SrLa₃Si₁₂Ni₂₄Sn₄ (space group Cm) by ML-r2SCAN meta-GGA -> B0 124 GPa